# Predictions of a model fitted to DFT for possibly hypothetical materials

ML-r2SCAN meta-GGA run on Sc2CuHfP4 (space group P2/m) finished: minimum Drude plasma frequency over polarization directions = 2.90 eV